Estimates, from a fitted model

compound | ML-estimated band gap [eV]
In0.44Ga0.56As is 0.8
TmGd4Ir2O12 is 1.0
YGe6As2O10F5 is 4.1
RbSb2S4 is 1.9
CuGa0.94In0.06S2 is 2.4
CuFe0.1In0.9Te2 is 1.0
MgP0.95Ta0.05Se3 is 2.4
Ga2.97In0.03AlSb4 is 1.0
RbCd4Al5S12 is 3.3
Ga0.93Co0.07N is 2.9
Ba(BTe2)2 is 1.7
Cd0.38Mg0.62Se (P63mc) is 3.0
Cs3Hg1.3Sb0.7Br9 is 2.2
Sn0.3Ca0.7Se is 1.9
SrZnSnSe4 is 2.1
Ba2HgO4 is 2.1